These calculated values have been blurred a little, so none is exact

crystal & space group & case & functional & remark & result \\
\hline
baddeleyite-type hafnium oxide & - & Mg–Mg defect pair ($\mathrm{Mg_{Hf}}$–$\mathrm{Mg_{Hf}}$) & approximate HSE06 & the host may rearrange around Mg_Hf–Mg_Hf(+1); a lower state of Mg_Hf–Mg_Hf(+1) may be missing; the host may rearrange around Mg_Hf–Mg_Hf(0) & charge-state transition level (+1/0) referenced to the VBM 1 eV \\
4H-silicon carbide & P6$_{3}$mc & vacancy–vacancy defect pair ($\mathrm{V_{Si}}$–$\mathrm{V_{Si}}$) & approximate HSE06 & v_Si–v_Si(-2) can rearrange into a lower defect; v_Si–v_Si(-3) can rearrange into a lower defect; the host may rearrange around v_Si–v_Si(-3) & charge-state transition level (−2/−3) referenced to the VBM 2.87 eV \\
gallium nitride & - & Mg–Mn defect pair ($\mathrm{Mg_{Ga}}$–$\mathrm{Mn_{Ga}}$) & approximate HSE06 & - & charge-state transition level (+1/0) referenced to the VBM 0.88 eV \\
hexagonal lanthanum oxide & - & Hf–Y defect pair ($\mathrm{Hf_{La}}$–$\mathrm{Y_{La}}$) & approximate HSE06 & a level of Hf_La(0) may be missing & binding energy of the complex (positive means attraction) for ($\mathrm{Hf_{La}}$–$\mathrm{Y_{La}}$)$^{0}$ formed from $\mathrm{Hf_{La}}^{0}$ + $\mathrm{Y_{La}}^{0}$ 0.34 eV \\
anatase titanium dioxide & I4$_{1}$/amd & Mg–H defect pair ($\mathrm{Mg_{Ti}}$–$\mathrm{H_{i}}$) & approximate HSE06 & - & binding energy of the complex (positive means attraction) for ($\mathrm{Mg_{Ti}}$–$\mathrm{H_{i}}$)$^{-1}$ formed from $\mathrm{Mg_{Ti}}^{-2}$ + $\mathrm{H_{i}}^{+1}$ 0.9 eV \\
α-quartz GeO2 & P3121 & Al on Ge's site next to Y on Ge's site & approximate HSE06 & Al_Ge–Y_Ge can rearrange into a lower defect & charge-state transition level (−1/−2) referenced to the VBM 3.43 eV \\
zinc-blende GaAs & F-43m & Ga on As's site next to Mg on Ga's site & approximate HSE06 & - & binding energy of the complex (positive means attraction) for ($\mathrm{Ga_{As}}$–$\mathrm{Mg_{Ga}}$)$^{-1}$ formed from $\mathrm{Ga_{As}}^{0}$ + $\mathrm{Mg_{Ga}}^{-1}$ 0.67 eV \\
IGZO & P2/m & Hf–vacancy defect pair ($\mathrm{Hf_{In}}$–$\mathrm{V_{Zn}}$), an ordered alloy & approximate HSE06 & the host may rearrange around v_Zn(0) & binding energy of the complex (positive means attraction) for neutral defects 2.75 eV \\
rhombohedral LaAlO3 & R-3c & N on O's site next to Si on Al's site & approximate HSE06 & - & binding energy of the complex (positive means attraction) for ($\mathrm{N_{O}}$–$\mathrm{Si_{Al}}$)$^{0}$ formed from $\mathrm{N_{O}}^{-1}$ + $\mathrm{Si_{Al}}^{+1}$ 0.69 eV \\
bixbyite indium oxide & Ia$\bar{3}$ & Hf–Mo defect pair ($\mathrm{Hf_{In}}$–$\mathrm{Mo_{In}}$) & approximate HSE06 & - & binding energy of the complex (positive means attraction) for neutral defects -0.46 eV \\
beta-silicon nitride & P6$_{3}$/m & C–Ti defect pair ($\mathrm{C_{N}}$–$\mathrm{Ti_{Si}}$) & approximate HSE06 & - & binding energy of the complex (positive means attraction) for ($\mathrm{C_{N}}$–$\mathrm{Ti_{Si}}$)$^{+1}$ formed from $\mathrm{C_{N}}^{+1}$ + $\mathrm{Ti_{Si}}^{0}$ -0.19 eV \\
aluminum nitride & - & Sc–Y defect pair ($\mathrm{Sc_{Al}}$–$\mathrm{Y_{Al}}$) & approximate HSE06 & - & charge-state transition level (+1/0) under the CBM 4.77 eV \\
monoclinic zirconia & - & Ga–Mg defect pair ($\mathrm{Ga_{Zr}}$–$\mathrm{Mg_{Zr}}$) & approximate HSE06 & the host may rearrange around Ga_Zr–Mg_Zr(-1) & binding energy of the complex (positive means attraction) for ($\mathrm{Ga_{Zr}}$–$\mathrm{Mg_{Zr}}$)$^{-1}$ formed from $\mathrm{Ga_{Zr}}^{-1}$ + $\mathrm{Mg_{Zr}}^{0}$ 0.62 eV \\
zinc selenide & - & interstitial He ($\mathrm{He_{i}}$) diffusion, q=0 & approximate r2SCAN & - & migration barrier in all three dimensions 1.04 eV \\
zinc-blende SiGe & F-43m & Sb on Si's site next to a vacancy of Ge, an ordered alloy & approximate HSE06 & Sb_Si–v_Ge(0) can rearrange into a lower defect; Sb_Si–v_Ge can rearrange into a lower defect; v_Ge(0) can rearrange into a lower defect & binding energy of the complex (positive means attraction) for neutral defects 2.1 eV \\
ordered Hf$_{0.5}$Zr$_{0.5}$O$_{2}$ & Pc & C–Ta defect pair ($\mathrm{C_{O}}$–$\mathrm{Ta_{Hf}}$), an ordered alloy & approximate HSE06 & - & binding energy of the complex (positive means attraction) for neutral defects 2.39 eV \\
alpha-alumina & - & Ca–Ga defect pair ($\mathrm{Ca_{Al}}$–$\mathrm{Ga_{Al}}$) & approximate HSE06 & - & charge-state transition level (+1/0) referenced to the VBM 0.24 eV \\
2H-WS2 & P63/mmc & Cl on S's site next to interstitial H & approximate HSE06 & - & binding energy of the complex (positive means attraction) for ($\mathrm{Cl_{S}}$–$\mathrm{H_{i}}$)$^{+2}$ formed from $\mathrm{Cl_{S}}^{+1}$ + $\mathrm{H_{i}}^{+1}$ -0.1 eV \\
alpha-quartz SiO2 & P3221 & C on O's site next to interstitial Cu & approximate HSE06 & - & charge-state transition level (+2/+1) referenced to the VBM 0.47 eV \\
cadmium telluride & - & Cl–vacancy defect pair ($\mathrm{Cl_{Te}}$–$\mathrm{V_{Cd}}$) & approximate HSE06 & - & binding energy of the complex (positive means attraction) for neutral defects 1.79 eV \\
tetragonal SrTiO3 & I4/mcm & Na on Sr's site next to Nb on Ti's site & approximate HSE06 & sensitive to the host's soft mode; the perfect host can distort, which the reference lacks & binding energy of the complex (positive means attraction) for ($\mathrm{Na_{Sr}}$–$\mathrm{Nb_{Ti}}$)$^{0}$ formed from $\mathrm{Na_{Sr}}^{-1}$ + $\mathrm{Nb_{Ti}}^{+1}$ 0.04 eV \\
zircon-type hafnium silicate & - & Si–Ti defect pair ($\mathrm{Si_{Hf}}$–$\mathrm{Ti_{Hf}}$) & approximate HSE06 & - & charge-state transition level (−1/−2) under the CBM 1.79 eV \\
rutile tin dioxide & - & vacancy–vacancy defect pair ($\mathrm{V_{O}}$–$\mathrm{V_{Sn}}$) & approximate HSE06 & v_O–v_Sn(+2) can rearrange into a lower defect; the host may rearrange around v_O–v_Sn(+2); a lower state of v_O–v_Sn(+2) may be missing; v_O–v_Sn can rearrange into a lower defect; v_Sn(0) can rearrange into a lower defect; the host may rearrange around v_Sn(0); v_Sn can rearrange into a lower defect & binding energy of the complex (positive means attraction) for ($\mathrm{V_{O}}$–$\mathrm{V_{Sn}}$)$^{+2}$ formed from $\mathrm{V_{O}}^{+2}$ + $\mathrm{V_{Sn}}^{0}$ 2.09 eV \\
diamond-cubic Ge & Fd-3m & Sn on Ge's site next to interstitial O & approximate HSE06 & - & binding energy of the complex (positive means attraction) for neutral defects 0.19 eV \\